Task: estimate the ML-r2SCAN meta-GGA result for LuAsO4(111) (P2/c) (from the bulk band edges).
Answer: E_vac − E_VBM 7.79 eV

Q: What does ML-HSE06 hybrid DFT give for the (11-1) surface of CdSiO3 (C2/c) (from the bulk band edges)?
A: The E_vac − E_VBM is 8.27 eV.

Task: estimate the ML-r2SCAN meta-GGA result for Cs2RbCo(CN)6(010) (Cm) (from the bulk band edges).
Answer: E_vac − E_VBM 7.53 eV

Task: estimate the ML-r²SCAN+rVV10 result for ordered Ga0.25Al0.75As(100) (P-43m) (from the bulk band edges).
Answer: E_vac − E_VBM 5.37 eV

Q: What does ML-HSE06 hybrid DFT give for the (001) surface of SrZrTl6Te2Se11 (P21/c) (from the bulk band edges)?
A: The E_vac − E_VBM is 5.10 eV.

Q: What does ML-HSE06 hybrid DFT give for the (01-14) surface of HfO2 (P-3m1) (from the bulk band edges)?
A: The E_vac − E_VBM is 7.88 eV.

Q: What does ML-r2SCAN meta-GGA give for C12H14N2O2S2(110) (P-1) (from the bulk band edges)?
A: The E_vac − E_VBM is 5.54 eV.

Task: estimate the ML-HSE06 hybrid DFT result for C8H14N2O5(13-3) (Cc) (from the bulk band edges).
Answer: E_vac − E_VBM 6.91 eV

Q: What does ML-HSE06 hybrid DFT give for Ni(VO)2(CrO4)2(100) (Amm2) (from the bulk band edges)?
A: The E_vac − E_VBM is 8.11 eV.

Q: What does ML-r²SCAN+U give for Ba2FeTaO6(001) (C2/c) (from the bulk band edges)?
A: The E_vac − E_VBM is 4.66 eV.

Task: estimate the ML-HSE06 hybrid DFT result for Nb2O5(100) (C2/c) (from the bulk band edges).
Answer: E_vac − E_VBM 8.78 eV

Q: What does ML-HSE06 hybrid DFT give for IrP3O9(22-1) (Cc) (from the bulk band edges)?
A: The E_vac − E_VBM is 8.06 eV.

Task: estimate the ML-r2SCAN meta-GGA result for SnMnF5(111) (C2/c) (from the bulk band edges).
Answer: E_vac − E_VBM 6.42 eV

Q: What does ML-HSE06 hybrid DFT give for the (11-20) surface of KSnBi (P63mc) (from the bulk band edges)?
A: The E_vac − E_VBM is 3.37 eV.

Q: What does ML-HSE06 hybrid DFT give for trirutile-type MgTa2O6(211) (from the bulk band edges)?
A: The E_vac − E_VBM is 8.42 eV.

Q: What does ML-r2SCAN meta-GGA give for Fr4K2Mg3Sn3(10-10) (R-3m) (from the bulk band edges)?
A: The E_vac − E_VBM is 2.06 eV.

Task: estimate the ML-r²SCAN+U result for ordered Al0.5Ga0.5F3(100) (Pm-3m) (from the bulk band edges).
Answer: E_vac − E_VBM 11.73 eV

Task: estimate the ML-HSE06 hybrid DFT result for Ta3Nb2V3P2O25(10-12) (P-3m1) (from the bulk band edges).
Answer: E_vac − E_VBM 9.73 eV

Task: estimate the ML-r²SCAN+U result for YMnFeO4(201) (P4_122) (from the bulk band edges).
Answer: E_vac − E_VBM 4.58 eV

Task: estimate the ML-r2SCAN meta-GGA result for BaTe2O6(10-11) (P-31m) (from the bulk band edges).
Answer: E_vac − E_VBM 5.96 eV

Task: estimate the ML-r²SCAN+rVV10 result for SrRuF6(0001) (R-3m) (from the bulk band edges).
Answer: E_vac − E_VBM 6.68 eV

Task: estimate the ML-HSE06 hybrid DFT result for Cr8TiSn7As8O48(20-1) (C2) (from the bulk band edges).
Answer: E_vac − E_VBM 7.99 eV

Q: What does ML-HSE06 hybrid DFT give for BeCdP4S6(01-12) (P3m1) (from the bulk band edges)?
A: The E_vac − E_VBM is 6.23 eV.

Task: estimate the ML-r²SCAN+U result for MgMnGeO4(110) (Cmcm) (from the bulk band edges).
Answer: E_vac − E_VBM 4.71 eV

Task: estimate the ML-HSE06 hybrid DFT result for Ag2Zn3(SeO3)4(100) (C2/c) (from the bulk band edges).
Answer: E_vac − E_VBM 6.75 eV

Q: What does ML-HSE06 hybrid DFT give for MnSnF4(101) (P-1) (from the bulk band edges)?
A: The E_vac − E_VBM is 6.50 eV.

Task: estimate the ML-HSE06 hybrid DFT result for Li2Zn5TiS8(100) (P-4) (from the bulk band edges).
Answer: E_vac − E_VBM 6.70 eV

Task: estimate the ML-r2SCAN meta-GGA result for Sc2Ti2O7(130) (Cmc2_1) (from the bulk band edges).
Answer: E_vac − E_VBM 6.75 eV

Task: estimate the ML-r2SCAN meta-GGA result for Tl12Si5O16(321) (I23) (from the bulk band edges).
Answer: E_vac − E_VBM 5.08 eV

Task: estimate the ML-HSE06 hybrid DFT result for Ca11AuP9(100) (Iba2) (from the bulk band edges).
Answer: E_vac − E_VBM 3.89 eV

Task: estimate the ML-HSE06 hybrid DFT result for K4SrU3O12(100) (Im-3m) (from the bulk band edges).
Answer: E_vac − E_VBM 4.98 eV

Q: What does ML-HSE06 hybrid DFT give for SrAg2Se2(10-11) (P-3m1) (from the bulk band edges)?
A: The E_vac − E_VBM is 4.99 eV.